# A fitted model's guesses for materials that may not exist

[ML-r2SCAN with HSE06 band edges] mercury beryllium selenide HgBeSe2 (Pna21), point defect Ni(Hg) (remark: further charges may be stable): (1+/0) CTL above the VBM = 0.13 eV
[ML-hybrid DFT (HSE06)] Ca5SeS4 (C2/m), Hg on S's site (remark: further charges may be stable): (1+/0) CTL above the VBM = 1.94 eV
[ML-DD-RSH-CAM] Ba2MgGa2P4 (C2/m), La on Ba's site (remark: further charges may be stable): (1+/0) CTL above the VBM = 0.90 eV
[ML-DD-RSH-CAM] Ca3B2N4 (Immm), point defect B(Ca) (remark: further charges may be stable): (1+/0) CTL above the VBM = 2.92 eV